Values estimated by a neural network for possibly hypothetical materials:

Ti5Zn6Te22 (space group Pm) by ML-HSE06 hybrid DFT => predicted E_gap 0.36 eV
InAs/In0.4375Al0.4375Ga0.125As heterostructure (substrate: AlSb(001)) by ML-HSE06 + spin-orbit coupling (remark: this method failed a lab check) => VBM of InAs relative to In0.4375Al0.4375Ga0.125As 0.02 eV
TiNi2 (space group I4/mcm) by ML-r2SCAN meta-GGA (remark: without LO-TO splitting) => maximum zone-center phonon frequency (no LO-TO splitting) 303 cm⁻¹
KAg5Ti8 (space group P1) by ML-r2SCAN meta-GGA => E_form 0.07 eV per atom
CaPb3/SiGe (001) interface by ML-r²SCAN with HSE06 band edges (remark: this method failed a lab check) => Φ_Bn 0.46 eV
C14H18O4 (space group P21) by ML-r2SCAN meta-GGA => bulk modulus B_0 11.3 GPa
(116) BaCd2O3 surface (space group I-4m2) by ML-r2SCAN meta-GGA => ionization potential (IP) 4.37 eV
SnPt deposited on amorphous HfO2 by ML-r2SCAN meta-GGA (remark: a learned potential made the glass) => rigid work of separation 0.56 J/m^2
Ba4Be4Si19 (space group I-43m) by ML-r2SCAN meta-GGA => predicted E_gap 0.40 eV
La4TaVNi4Pt4Rh4 (space group I4/mmm) by ML-r2SCAN meta-GGA => plasma energy 2.82 eV
ScMgPb2 (space group Fm-3m) by ML-GGA-PBEsol => ρ(300 K) 22.3 micro-ohm cm
ScZr2V3N3 (space group P4/nmm) by ML-r2SCAN meta-GGA => E_form -1.41 eV per atom